Machine-learning estimates, not calculations

L12 ScRh3(100)/rock-salt InTe(111) interface / ML-predicted r2SCAN+rVV10 / work of separation: 2.63 J/m²
I-42d AgAlS2(101) on Fm-3m CaO(100) / ML-predicted r2SCAN+rVV10 / work of separation: 0.87 J/m²